# Neural-network predictions for possibly hypothetical materials

ML-r²SCAN run on Pd13In3 (space group P4/nmm) finished: formation enthalpy = -0.36 eV per atom
ML-r²SCAN+rVV10 run on Mg4TeSe3(110) (space group P-43m) finished: surface energy = 0.59 J m⁻²
ML-r²SCAN run on RaCd6Ga3Ag3Te7S6 (space group P42/mmc) finished: r2SCAN electronic dielectric constant = 7.13
an ML model of the study of adsorption in HSE06 (starting from r²SCAN+rVV10's structures) run on La2Hf2Zn2Te3S3(112) (space group I4/mmm) finished: oxygen adsorption energy calculated with the HSE06 hybrid functional = -1.63 eV
an ML model of the study of adsorption in HSE06+D4 (starting from r²SCAN's structures) run on ThPtO (space group Cmcm), (021) surface finished: energy of adsorption of nitrogen from D4-corrected HSE06 = -0.27 eV
ML-r²SCAN run on Mg2Fe3Sn(10-11) (space group R-3m) finished: surface energy = 1.27 J m⁻²
ML-r²SCAN run on Ru (space group Im-3m), dilute Te solute finished: solution energy referenced to the solute's elemental chemical potential = 1.40 eV
ML-r²SCAN with hybrid band edges run on a-Be0.5Si0.5O1.09N0.27/gallium nitride heterojunction (remark: a learned potential made the glass; this method failed a lab check) finished: conduction band offset (CBO, barrier for electrons) = 3.49 eV